Surrogate-model predictions

According to ML-estimated HSE, a lanthanum–sodium defect pair (La_Hf–Na_Hf) in monoclinic hafnia (remark: shallow levels aren't counted) has a transition level (2-/4-) above Ev of 2.14 eV.

According to surrogate HSE, an iron–titanium defect pair (Fe_Ga–Ti_Ga) in beta-gallium(III) oxide (remark: shallow levels aren't counted) has an acceptor ionization energy (0/-) of 4.04 eV.

According to estimated HSE, an aluminum–copper defect pair (Al_i–Cu_i) in alpha-aluminum oxide (space group R-3c, #167) has a binding energy ((Al_i–Cu_i) (q = +6) from Al_i (q = +3) + Cu_i (q = +3), energy cost of separating the pair) of -2.44 eV.

At the surrogate r²SCAN level, migration of the Nb_Au–V_Au pair in cubic gold (space group Fm-3m, #225) (fcc) shows a migration barrier of 0.58 eV.

According to surrogate HSE, the complex formed by an indium dopant on a gallium site and vanadium in an interstitial position in hexagonal gallium(III) nitride (remark: shallow levels aren't counted) has a donor level (+/0) above Ev of 2.9 eV.

According to ML-HSE, Mg on B's site next to Sr on B's site in h-BN (space group P63/mmc) (remark: shallow levels aren't counted) has a double donor level (2+/+) above Ev of 0.63 eV.

At the estimated HSE level, a gold–fluorine defect pair (Au_Ge–F_i) in germanium-I shows a binding energy (Fermi energy at mid-gap, energy cost of separating the pair) of 0.29 eV.

According to estimated HSE, a chromium–nitrogen defect pair (Cr_Si–N_i) in diamond cubic silicon (space group Fd-3m, #227) (remark: shallow levels aren't counted) has an acceptor ionization energy (0/-) of 1.09 eV.